Q: What does ML-PBE0 give for BiGaO3 [P63cm]?
A: The static permittivity is 23.6.

Task: estimate the ML-r²SCAN+U and HSE06 result for Fr2K3RbU2Mo4O18 [P2/c].
Answer: static permittivity 11.5

Q: What does ML-r²SCAN and PBEsol+U give for Ti2Mn4V2Co2PdO18 [P-1]?
A: The static permittivity is 20.4.

Q: What does ML-r²SCAN give for Ag2Al2Se3S [C2/m]?
A: The static permittivity is 8.3.